Estimated by a model fitted to DFT

Crystal	Functional	Remark	Result
Cu$_3$Au(110)/NaAlF$_4$(010) interface	ML-r²SCAN+rVV10	this method failed a lab check: work of separation	ideal work of separation (W$_{sep}$) 0.5 J/m^2
Fm-3m HfC(100) on Fm-3m PtIn2(111)	ML-r²SCAN+rVV10	-	ideal work of separation (W$_{sep}$) 1.3 J/m^2
P-62m TaN(10-10) on Fd-3m YIr2(110)	ML-r²SCAN+rVV10	-	ideal work of separation (W$_{sep}$) 4.1 J/m^2
AlB2-type YSi$_2$(11$\bar{2}$0)/GaS(0001) interface	ML-r²SCAN+rVV10	this method failed a lab check: work of separation	ideal work of separation (W$_{sep}$) 0.3 J/m^2
HgCdO$_2$(100)/Sr$_3$SiO$_5$(101) interface	ML-r²SCAN+rVV10	-	ideal work of separation (W$_{sep}$) 1.3 J/m^2
I4/mmm MoSi2(110) on P63/mmc Ti3Al(10-10)	ML-r²SCAN+rVV10	-	ideal work of separation (W$_{sep}$) 4.2 J/m^2
Ir(001) bonded to B-type pentoxide-structured Nb$_2$O$_5$(110)	ML-r²SCAN+rVV10	this method failed a lab check: a work of adhesion's change between two substrates	separation work 1.4 J/m^2
Be(0001) bonded to antifluorite-structured Na$_2$O(111)	ML-r²SCAN+rVV10	this method failed a lab check: a work of adhesion's change between two substrates	separation work 0.6 J/m^2
ZrC(100)/Se(10$\bar{1}$0) interface	ML-r²SCAN+rVV10	this method failed a lab check: work of separation	ideal work of separation (W$_{sep}$) 1.1 J/m^2
K(110) bonded to niobium monoxide-structured NbO(110)	ML-r²SCAN+rVV10	this method has passed no lab check, and failed one on pairs that react	separation work 0.9 J/m^2
Fm-3m Pd(100) on C2/m Hf2Te(001)	ML-r²SCAN+rVV10	-	ideal work of separation (W$_{sep}$) 2.9 J/m^2
P42/mnm TaO2(100) on P6/mmm MgB2(10-10)	ML-r²SCAN+rVV10	-	ideal work of separation (W$_{sep}$) 2.1 J/m^2
P6/mmm TiB2(10-11) on P6/mmm NbB2(10-11)	ML-r²SCAN+rVV10	-	ideal work of separation (W$_{sep}$) 5.7 J/m^2
Cr$_3$Si(111)/hexagonal La(0001) interface	ML-r²SCAN+rVV10	-	ideal work of separation (W$_{sep}$) 3.3 J/m^2
Ru(10$\bar{1}$0)/NdMg$_2$(110) interface	ML-r²SCAN+rVV10	-	ideal work of separation (W$_{sep}$) 3.7 J/m^2
Pm-3m PdCu3(111) on F-43m YNiSb(100)	ML-r²SCAN+rVV10	this method failed a lab check: work of separation	ideal work of separation (W$_{sep}$) 2.4 J/m^2
P6/mmm ScB2(11-20) on Fd-3m C(111)	ML-r²SCAN+rVV10	this method failed a lab check: work of separation	ideal work of separation (W$_{sep}$) 5.1 J/m^2
I-42d CuInSe2(110) on R-3m KDyS2(10-14)	ML-r²SCAN+rVV10	-	ideal work of separation (W$_{sep}$) 0.5 J/m^2
TiSi$_2$(010) (Cmcm)/TaB(111) interface	ML-r²SCAN+rVV10	-	ideal work of separation (W$_{sep}$) 4.5 J/m^2
HgIn(10$\bar{1}$4)/LaP(100) interface	ML-r²SCAN+rVV10	this method failed a lab check: work of separation	ideal work of separation (W$_{sep}$) 1 J/m^2
ThGe(100)/YGe(111) interface	ML-r²SCAN+rVV10	-	ideal work of separation (W$_{sep}$) 1.6 J/m^2
NiF$_2$(100)/InSb(100) interface	ML-r²SCAN+rVV10	-	ideal work of separation (W$_{sep}$) 0.5 J/m^2
Fm-3m Rh(110) on Pnnm CrB4(101)	ML-r²SCAN+rVV10	-	ideal work of separation (W$_{sep}$) 4.2 J/m^2
Ba(110) bonded to scheelite-structured CaWO$_4$(112)	ML-r²SCAN+rVV10	this method failed a lab check: a work of adhesion's change between two substrates	separation work 0.9 J/m^2
Ni$_2$Si(100)/Ta$_2$Ni(110) interface	ML-r²SCAN+rVV10	-	ideal work of separation (W$_{sep}$) 5.1 J/m^2
Ba$_3$V$_2$O$_8$(0001)/ScTaO$_4$(110) interface	ML-r²SCAN+rVV10	-	ideal work of separation (W$_{sep}$) 1 J/m^2
TbHg(110)/AlSb(110) interface	ML-r²SCAN+rVV10	this method failed a lab check: work of separation	ideal work of separation (W$_{sep}$) 1.5 J/m^2
Ba(110) bonded to Si-terminated A15-structured Mo$_3$Si(110)	ML-r²SCAN+rVV10	this method has passed no lab check, and failed one on pairs that react	separation work 2.1 J/m^2
P42/mnm IrO2(101) on Fd-3m Ge(111)	ML-r²SCAN+rVV10	this method failed a lab check: work of separation	ideal work of separation (W$_{sep}$) 2.1 J/m^2
Cmcm Pd3S(110) on I4/m Ti5Te4(100)	ML-r²SCAN+rVV10	-	ideal work of separation (W$_{sep}$) 1.8 J/m^2
Bi(0001) bonded to Ti-terminated 312 MAX-structured Ti$_3$SiC$_2$(0001)	ML-r²SCAN+rVV10	this method has passed no lab check, and failed one on pairs that react	separation work 2.2 J/m^2
TiIr$_3$(100)/Al(110) interface	ML-r²SCAN+rVV10	-	ideal work of separation (W$_{sep}$) 5.7 J/m^2